These calculated values have been blurred a little, so none is exact

Formula  Symmetry  System  Method  Remark  Pair binding energy ((Lu_Hf–Mg_Hf)⁺¹ from Lu_Hf⁰ + Mg_Hf⁺¹, positive means attraction) [eV]
monoclinic HfO2  P21/c  Lu on Hf's site next to Mg on Hf's site  approximate HSE06  the host may rearrange around Lu_Hf–Mg_Hf(+1); the host may rearrange around Mg_Hf(+1)  0.49